Estimates for ideal, clean interfaces

crystal; functional; remark; W_sep [J m⁻²]
YNi₂(100) [Fd3̄m] on Nb₅Se₄(110) [I4/m]; surrogate r²SCAN+rVV10; -; 2.01
ErMg(110) [Pm3̄m] on TaN(101̄0) [P6̄2m]; surrogate r²SCAN+rVV10; -; 3.95
NbN(101̄0) [P6̄m2] on Ti₃Al(0001) [P6₃/mmc]; surrogate r²SCAN+rVV10; -; 4.09
NbB(001) [Cmcm] on Cd(101̄0) [P6₃/mmc]; surrogate r²SCAN+rVV10; -; 2.31
P6422 TaSi2(10-10) on P42/mnm MnF2(100); surrogate r²SCAN+rVV10; this method failed a lab check: work of separation; 1.54
Pd(111) on B-ended ZrB2(0001) (aluminium diboride structure); surrogate r²SCAN+rVV10; this method has passed no lab check, and failed one on pairs that react; 4.66
Cmcm HfGe2(010) on Fm-3m Ag(111); surrogate r²SCAN+rVV10; -; 2.17
Cs₂S₃(010) [Cmc2₁] on SrBi₂Ta₂O₉(100) [Cmc2₁]; surrogate r²SCAN+rVV10; -; 0.52
Fm-3m Al(110) on P63/mmc Os(0001); surrogate r²SCAN+rVV10; -; 3.59
P-3m1 SrZn2As2(0001) on Pnma ThS2(001); surrogate r²SCAN+rVV10; -; 1.14
CdSe(100) [F4̄3m] on CuPN₂(101) [I4̄2d]; surrogate r²SCAN+rVV10; -; 1.4
GeTe(100) [Fm3̄m] on AlO₂H(100) [Pnma]; surrogate r²SCAN+rVV10; -; 0.32
LaCu₂(101̄0) [P6/mmm] on TaB₂(101̄2) [P6/mmm]; surrogate r²SCAN+rVV10; -; 3.07
Si-terminated W₅Si₃(110) (W5Si3 structure)–Sr(111) interface; surrogate r²SCAN+rVV10; this method has passed no lab check, and failed one on pairs that react; 1.85
Mg₂Si(110) [Fm3̄m] on AgCoO₂(0001) [P6₃/mmc]; surrogate r²SCAN+rVV10; -; 1.9
LiTl(110) [Pm3̄m] on V₃Sb(100) [Pm3̄n]; surrogate r²SCAN+rVV10; -; 2.01
R-3m B6O(10-11) on C2/c CaAl4O7(100); surrogate r²SCAN+rVV10; -; 1.57
R-3m BaGeF6(10-10) on C2/c LuNbO4(010); surrogate r²SCAN+rVV10; -; 0.57
C(111) [Fd3̄m] on BaS(100) [Fm3̄m]; surrogate r²SCAN+rVV10; -; 0.86
Ti₃Ge(101) [I4̄] on Mo₅Ge₃(101) [I4/mcm]; surrogate r²SCAN+rVV10; -; 4.18
NiGe(001) [Pnma] on Rh(111) [Fm3̄m]; surrogate r²SCAN+rVV10; -; 3.53
Y₂BiO₂(101) [I4/mmm] on YNbO₄(010) [C2/c]; surrogate r²SCAN+rVV10; this method failed a lab check: work of separation; 1.1
BeO(101̄0) [P6₃mc] on TlBiTe₂(011̄2) [R3̄m]; surrogate r²SCAN+rVV10; -; 0.49
AlN(101̄0) [P6₃mc] on SrZn₂P₂(101̄1) [P3̄m1]; surrogate r²SCAN+rVV10; -; 1.02
PtSi(101) [Pnma] on Bi₄Se₃(0001) [R3̄m]; surrogate r²SCAN+rVV10; -; 1.06
LaPd₃(111) [Pm3̄m] on Ti₃InN(100) [Pm3̄m]; surrogate r²SCAN+rVV10; -; 2.58
Pb(001) on LiCl(110) (rock salt structure); surrogate r²SCAN+rVV10; this method failed a lab check: a work of adhesion's change between two substrates; 0.27
LaH₂(111) [Fm3̄m] on RhTe(101̄1) [P6₃/mmc]; surrogate r²SCAN+rVV10; -; 2.08
P21/m Pt6Si5(001) on I41md NbAs(101); surrogate r²SCAN+rVV10; -; 3.08
RuAl(100) [Pm3̄m] on GeTe(111) [Fm3̄m]; surrogate r²SCAN+rVV10; this method failed a lab check: work of separation; 3.96
F-43m ZnS(111)A on R-3m TlSbTe2(0001); surrogate r²SCAN+rVV10; -; 0.28
CoSi₂(111) (fluorite structure)–Cu(001) interface; surrogate r²SCAN+rVV10; this method has passed no lab check, and failed one on pairs that react; 3.27